Rough figures, taken from calculations and perturbed at random.

For a system consisting of a defect pair of sodium substituting for tin and sodium substituting for tin in tetragonal OSn, the approximate hybrid DFT (HSE06) pair binding energy (positive means attraction) for n-type limit, E_F = E_c is about -0.16 eV.
Question: For a defect pair of yttrium substituting for hafnium and yttrium substituting for hafnium in ordered Hf0.5Zr0.5O2 (Pc, no. 7, an ordered alloy), what is the pair binding energy (positive means attraction) for Y_Hf[−] + Y_Hf[−] ⇌ (Y_Hf–Y_Hf)[2−] in approximate DFT (r2SCAN)? Answer: about -0.5 eV.
If approximate hybrid DFT (HSE06) is used for a defect pair of magnesium substituting for zinc and fluorine substituting for oxygen in GaInO4Zn (P2/m, no. 10, an ordered alloy), the resulting pair binding energy (positive means attraction) for neutral defects is about -0.2 eV.
For reference, the approximate HSE06 + spin-orbit coupling conduction-band edge of In0.3125Al0.5Ga0.1875P above that of Al0.5Ga0.5As0.3125P0.6875 for an Al0.5Ga0.5As0.3125P0.6875/In0.3125Al0.5Ga0.1875P heterostructure on a (001) GaAs substrate is 0.05 eV.
For a defect pair of the hydrogen interstitial and the fluorine interstitial in m-O2Zr (remark: F_i–H_i can rearrange into a lower defect), the (2−/0) charge transition level above the VBM expected from approximate hybrid DFT (HSE06) is about 4.48 eV.
